Machine-learning estimates, not calculations

{"compound": "Y3Al5O12", "space_group": "Ia-3d", "system": "interstitial bromine diffusion, garnet, charge -1", "method": "ML-estimated r2SCAN", "rate-limiting migration barrier [eV]": 1.06}
{"compound": "SiC", "system": "Ti interstitial in the +2 charge state, 3C", "method": "surrogate r2SCAN", "migration barrier [eV]": 2.58}